Estimates, from a fitted model

# ML-estimated heat conductivity [W/m·K]; ML-estimated shear modulus [gigapascals]
Zr3Cu3Sb4: 4.3, 55
DyNaSb: 5.0, 26.1
LiY0.9Lu0.1F4: 4.9, 35.3
Pb0.93Sn0.07S: 1.4, 28.9
CsZnBi: 1.4, 12.6
LiY3Pt2O8F2: 2.4, 55
LaCo4Sb12: 3.7, 60
Sm3Al5O12: 8, 106